Approximate values from a learned model (not simulated directly)

crystal  space group  system  method  remark  result
tetragonal Mg12Mn2AlAg15Pd4  P4/mmm, no. 123  (100)-oriented surface  ML-r2SCAN  -  work function 4.01 eV
rhombohedral AlTiSe3  R3m, no. 160  -  ML-HSE06  -  predicted band gap 1.16 eV
a-Zr0.38Si0.36Zn0.15B0.11O0.72N0.72  -  -  ML-r2SCAN with HSE06's shift  a learned potential made the glass; this method failed a lab check  predicted Tauc gap 3.50 eV
monoclinic Tl2UO6  P2/c, no. 13  -  ML-r2SCAN  -  electronic permittivity by r2SCAN 6.02
Mo3Ca on a-HfO2, with 4.5 interfacial O atoms per nm²  -  -  ML-r2SCAN  a learned potential made the glass  unrelaxed work of separation 3.03 J/m²
monoclinic Gd3Pd7P4  C2/m, no. 12  -  ML-r2SCAN  -  predicted band gap 0.00 eV
interface of Al0.8125Ga0.1875Sb with Al0.4375Ga0.5625Sb (substrate: GaSb(001))  -  -  ML-HSE06 + SOC  this method failed a lab check  electron barrier from the first layer into the second -0.08 eV
La2CuGe3  P6/mmm  (20-21) surface  ML-r2SCAN  -  surface energy 0.99 J/m²
ZnGeN2 (010) [Pna2_1]/CaF2 (110) [Fm-3m] heterojunction, coincidence cell 2  -  -  ML-r2SCAN+rVV10 with HSE06 band edges  -  valence offset (film less substrate) 3.85 eV
monoclinic Pd2CuZn3Au4  P2_1/c, no. 14  -  ML-r2SCAN  -  bulk modulus 149 GPa
crystalline Ti3VN4 on a-HfSiO4  -  -  ML-r2SCAN  a learned potential made the glass  unrelaxed work of separation 0.97 J/m²
Re3W on a-ZrO2  -  -  ML-r2SCAN  a learned potential made the glass  unrelaxed work of separation 3.00 J/m²